Calculated results with some random noise added

We ran approximate HSE06 on Ti on Hf's site next to interstitial F in monoclinic HfO2 (remark: Ti_Hf–F_i can rearrange into a lower defect; F_i can rearrange into a lower defect) and found that its charge-conserving binding energy for Ti_Hf(-1) + F_i(-1) → Ti_Hf–F_i(-2) is -0.06 eV.